Surrogate-model predictions

crystal & method & work of separation [J/m^2] \\
\hline
LaNbO4(110)/Cu2CdSiS4(010) stack & ML-predicted r2SCAN+rVV10 & 0.61 \\
MgSiAs2(101)/BaZnF4(010) stack & ML-predicted r2SCAN+rVV10 & 0.63 \\
SrHg(110)/TiH2(112) stack & ML-predicted r2SCAN+rVV10 & 1.42 \\
K2MgH4(001)/RuS2(100) stack & ML-predicted r2SCAN+rVV10 & 0.51 \\